These calculated values have been blurred a little, so none is exact

With approximate HSE06, we obtain for a complex of fluorine substituting for oxygen and nitrogen substituting for oxygen in rutile GeO2 (remark: F_O–N_O(+6) may not be converged; the host may rearrange around F_O–N_O(+6); N_O(+5) can rearrange into a lower defect; N_O(+5) may not be converged; the host may rearrange around N_O(+5)) a pairing energy for F_O^{+} + N_O^{5+} → (F_O-N_O)^{6+} (energy cost of separating the pair) of -1 eV.